* monoclinic palladium antimonide (PdSb) (C2/m): ML-r2SCAN+D4 shear modulus G 32.5 GPa